crystal & space group & theory & estimated E_gap [eV] \\
\hline
Fe17HgS36 & P-3m1, No. 164 & ML-HSE06+D3 & 0.0 \\
Sr4Se3 & R-3m & ML-HSE06 & 0.0 \\
VTl4Zr2GeO12 & C2/m, No. 12 & ML-HSE06 & 0.9 \\
CuRuCa2N & P4/mmm, No. 123 & ML-HSE06 & 0.0 \\
GaCdO3 & R-3 & ML-HSE06 & 2.3 \\
CdRb4Sb2 & R-3m, No. 166 & an ML model of an optimally tuned hybrid with spin-orbit coupling & 1.8 \\
MoTiCu3O7 & Imm2, No. 44 & ML-HSE06 & 0.6 \\
Mg3Se2S & I-4m2 & ML-HSE06 & 3.8 \\
In4La4O11 & P1, No. 1 & ML-HSE06 & 2.2 \\
Sr6Ga2GePt3 & Immm, No. 71 & ML-HSE06 & 0.0 \\
Mg7Ti2O14H6 & P63, No. 173 & ML-HSE06 & 5.7 \\
MoRbKS4 & Pmm2, No. 25 & ML-HSE06 & 2.2 \\
lanthanum fluoride (LaF3) & Pmmn, No. 59 & ML-HSE06 & 9.3 \\
ZrGaKS4 & C2/m, No. 12 & ML-HSE06 & 2.1 \\
In2Sn2O7 & C2/m & ML-DD-r2SCANH & 4.1 \\
Sn3Al4O12 & C2/m, No. 12 & ML-HSE06 & 4.3 \\